Predictions of a model fitted to DFT for known or invented materials (not first-principles results):

ML-r2SCAN with HSE06 band edges run on LaC2/β-Ga2O3(001) interface (remark: this method failed a lab check) finished: Schottky barrier Φ_n = -0.04 eV
ML-RPBE run on monoclinic Ba4GeO3 in #11, (103) surface finished: NH2 adsorption energy using the revised PBE functional of Hammer, Hansen and Nørskov = -0.75 eV
an ML model of the study of a defect (r2SCAN+rVV10, against HSE06's band edges) run on BaSr2SnS4 in Cm, interstitial H (remark: further charges may be stable) finished: defect formation energy at mid-gap under the most favorable growth conditions = 1.28 eV
ML-DFT (r2SCAN) run on tetragonal Dy5ITl4 in #123, (215) surface finished: work function = 3.43 eV
ML-r2SCAN+rVV10 run on orthorhombic NdHf3S6 in #63 finished: unscreened plasma frequency = 3.09 eV
ML-r2SCAN with HSE06 band edges run on tetragonal Ga2SiSe in #122, Ga-site Bi (Bi_Ga) (remark: further charges may be stable) finished: E(+/0) - E_VBM = 0.84 eV
ML-r2SCAN and HSE06 run on Li2Ce3Bi18O37 in P1 finished: static ε_r = 34.3
ML-r2SCAN with hybrid band edges run on a-Ga0.7Ti0.3O1.65 gate dielectric on monolayer MoS2 (remark: a learned potential made the glass; this method failed a lab check) finished: conduction band offset (barrier for electrons) = 0.98 eV
ML-r2SCAN+rVV10 run on Ni(001) on Mo2C(101) (ζ-Fe2N structure) (remark: this method failed a lab check) finished: work of separation = 4.32 J m-2
ML-r2SCAN+rVV10 with HSE06 band edges run on Fm-3m Li2S(111) on F-43m ZnSe(100) finished: valence band offset of the film with respect to the substrate = -1.07 eV
ML-r2SCAN+rVV10 with HSE06 band edges run on monolayer MoTe2/NbN(100) (remark: this method failed a lab check) finished: Schottky barrier Φ_n = 0.32 eV
ML-DD-RSH-CAM run on N19H20O in Cmc21, F on O's site (remark: further charges may be stable) finished: E(+/0) - E_VBM = 3.07 eV
ML-DFT (r2SCAN) run on monoclinic Ca7Tc3Bi2F20 in #14, temperature: 300 finished: isotopically pure average lattice thermal conductivity at 300 K (r2SCAN, BTE) = 1.36 W m-1 K-1
ML-r2SCAN+rVV10 run on monoclinic C8H6AgN3 in #14 finished: m_h* = 4.0 m0
ML-HSE06 + SOC run on junction between In0.5625Ga0.4375As0.0625P0.9375 and CdMgSe (Cd fraction 0.375) on a (001) ZnTe substrate (remark: this method failed a lab check) finished: valence band offset of the first layer with respect to the second layer = 1.12 eV
ML-r2SCAN+rVV10 run on orthorhombic La4Zr2AgAu2N3 in #55, (010) surface finished: work function = 3.11 eV
ML-r2SCAN+rVV10 run on GeTe(110) [Fm-3m]/KNdS2(0001) [R-3m] interface, coincidence cell 4 (remark: this method failed a lab check) finished: work of separation = 0.25 J m-2
ML-r2SCAN+rVV10 run on Cd2TeO5 in C2/c, (100) surface finished: γ_surf = 1.01 J m-2
ML-DFT (r2SCAN) run on monoclinic Rb2Cd3O4 in #15 finished: static ε_r = 11.7
ML-DFT (r2SCAN) run on orthorhombic Cr2RhCu3 in #40 finished: ΔE_f = 0.03 eV atom⁻¹
an ML model of the study of adsorption in HSE06+D4 (starting from r2SCAN+rVV10's structures) run on ScTi2Pd8 in C2/m, (001) surface finished: HSE06-D4 adsorption energy of CO = -1.58 eV
ML-DFT (r2SCAN) run on monoclinic Pm2Mg3Tl3 in #9 finished: electrical resistivity at 300 K = 47 μΩ·cm
ML-HSE06 + SOC run on junction between GaAs and In0.375Al0.3125Ga0.3125P on a (001) GaAs0.875P0.125 substrate (remark: this method failed a lab check) finished: valence band offset of the first layer with respect to the second layer = 0.67 eV
ML-hybrid DFT (HSE06) run on rhombohedral Mg2PtSnO6 in #155, Pt on the Mg site (Pt_Mg) (remark: further charges may be stable) finished: E(+/0) - E_VBM = 2.17 eV